Estimated by a model fitted to DFT

ML-estimated r2SCAN predicts that N migration by the interstitial mechanism in HfO2 [P21/c] (monoclinic, charge -1) has a migration barrier of 1.85 eV.